Machine-learning estimates, not calculations

surrogate r²SCAN+rVV10 gives the I-42d AgGaS2(101)/F-43m AlAs(110) interface an interfacial work of separation of 0.79 J/m².
surrogate r²SCAN+rVV10 gives F-43m YNiBi(110) on R-3m Ca2PI(10-14) an interfacial work of separation of 0.72 J/m².